BaNa2Mn2V2CuO11 (P-3)
functional: ML-r²SCAN+U+rVV10
remark: without LO-TO splitting
maximum zone-center phonon frequency (no LO-TO splitting): 887 1/cm

Pb(111) coating on BaF2(110)
functional: ML-r²SCAN+rVV10
remark: this method failed a lab check
interfacial cleavage energy: 0.3 J/m2

amorphous Al66Si17Sc17 oxide
functional: ML-r²SCAN
remark: a learned potential made the glass
static relative permittivity: 9

(111) BaYB12 surface (Fm-3m)
functional: ML-RPBE
adsorption energy of CO calculated with the RPBE functional: -1.0 eV

TlGeS2 (Pnma), N on the S site (N_S), in the growth that favours it most
functional: ML-r²SCAN+rVV10 with HSE06 band edges
remark: further charges may be stable
defect formation energy at mid-gap: 2.0 eV

Sc3In/Si(111) metal-semiconductor junction
functional: ML-r²SCAN with HSE06 band edges
remark: this method failed a lab check
n-SBH: 0.2 eV

amorphous Ta62Te16S22
functional: ML-r²SCAN with HSE06's shift
remark: a learned potential made the glass; this method failed a lab check
predicted Eg (Tauc): 2.4 eV

hexagonal InN(11-20)/scheelite-type ZrGeO4(001) interface
functional: ML-r²SCAN+rVV10 with HSE06 band edges
valence band offset of InN with respect to ZrGeO4: 2.3 eV

Nb2Mo3O14 (P3)
functional: ML-r²SCAN
electronic part of the relative permittivity at the r²SCAN level: 4.8

Ge2TeSe (Pm), H at an interstitial site (H_i)
functional: ML-HSE06
remark: further charges may be stable
E(1−/0) - E_VBM: 0.0 eV

Zr3In14Ga7 (Pmma)
functional: ML-r²SCAN
plasma frequency: 3.6 eV

La2U3Sb4S15 (Pnma)
functional: ML-r²SCAN
remark: without LO-TO splitting
maximum zone-center phonon frequency (no LO-TO splitting): 353 1/cm